Surrogate-model predictions

formula; theory; remark; work of separation [J/m²]
I4/mcm Cr5B3(101) on Pna21 CdP2(110); surrogate r2SCAN+rVV10; this method failed a lab check: work of separation; 3.14
I-42d AgGaTe2(101) on R-3m GeSb2Te4(0001); surrogate r2SCAN+rVV10; -; 0.21
In(001) [I4/mmm] grown on Co2MnSi(110) [Fm-3m]; surrogate r2SCAN+rVV10; -; 2.17
In(001) [I4/mmm] grown on Fe2B(211) [I4/mcm]; surrogate r2SCAN+rVV10; -; 2.16
Pm-3m ZrRh3(111) on Pnma SnSe(100); surrogate r2SCAN+rVV10; this method failed a lab check: work of separation; 2.05
TiN(001)/HfC(110); surrogate r2SCAN+rVV10; this method has passed no lab check, and failed one on pairs that react; 2.88
ThSe(100) [Fm-3m] grown on B13C2(01-15) [R-3m]; surrogate r2SCAN+rVV10; -; 3.79
Pt(001)/ZnTiO3(0001); surrogate r2SCAN+rVV10; this method failed a lab check: a work of adhesion's change between two substrates; 1.22
Ti5Te4(110) [I4/m] grown on ZnTe(110) [F-43m]; surrogate r2SCAN+rVV10; this method failed a lab check: work of separation; 0.29
Cmcm CaSO4(001) on Immm CsS(011); surrogate r2SCAN+rVV10; -; 0.26
P4/mbm Nb3B2(100) on I41/amd LuVO4(110); surrogate r2SCAN+rVV10; this method failed a lab check: work of separation; 2.11
YSb(100) [Fm-3m] grown on V3B2(100) [P4/mbm]; surrogate r2SCAN+rVV10; -; 2.31
P63/mmc V2GaC(0001) on P-6m2 TaN(10-11); surrogate r2SCAN+rVV10; -; 4.55
RuB2(001) [Pmmn] grown on ScPt3(111) [Pm-3m]; surrogate r2SCAN+rVV10; -; 3.66
YIr2(100) [Fd-3m] grown on Nb3Sn(111) [Pm-3n]; surrogate r2SCAN+rVV10; -; 4.36
MoP(0001) [P-6m2] grown on Hf2Si(101) [I4/mcm]; surrogate r2SCAN+rVV10; -; 4.32